Machine-learning estimates, not calculations

estimated HSE06 hybrid DFT gives Na at an interstitial site next to O substituting for N in hexagonal boron nitride (remark: shallow levels aren't counted) a (0/-1) thermodynamic transition level above the valence band edge of 5.49 eV. estimated HSE06 hybrid DFT gives Fe substituting for Hf next to As substituting for Hf in ferroelectric orthorhombic hafnium oxide (remark: shallow levels aren't counted) a (-1/-3) thermodynamic transition level above the valence band edge of 3.68 eV. ML-HSE06 hybrid DFT predicts that P on Si's site next to Y on Si's site in β-Si3N4 in P63/m (remark: shallow levels aren't counted) has a (+1/0) thermodynamic transition level above the valence band edge of 0.42 eV. ML-estimated HSE06 hybrid DFT predicts that Ni at an interstitial site next to Mo substituting for Al in theta-alumina in C2/m (remark: shallow levels aren't counted) has a (+3/+2) thermodynamic transition level above the valence band edge of 1.41 eV. ML-estimated HSE06 hybrid DFT gives a vacant O site next to B substituting for La in hexagonal lanthanum oxide (remark: shallow levels aren't counted) a (-1/-2) thermodynamic transition level above the valence band edge of 4.62 eV. ML-estimated HSE06 hybrid DFT predicts that Be on In's site next to Sr on In's site in bixbyite In2O3 in Ia-3 (remark: shallow levels aren't counted) has a (+1/0) thermodynamic transition level above the valence band edge of 0.71 eV. ML-predicted HSE06 hybrid DFT predicts that W substituting for Ga next to Fe substituting for Ga in monoclinic gallium oxide (remark: shallow levels aren't counted) has a (+1/0) thermodynamic transition level above the valence band edge of 3.28 eV. ML-predicted HSE06 hybrid DFT predicts that P on C's site next to vanadium (V, which isn't a vacancy) on C's site in C in Fd-3m (remark: shallow levels aren't counted) has a (+1/0) thermodynamic transition level above the valence band edge of 2.51 eV.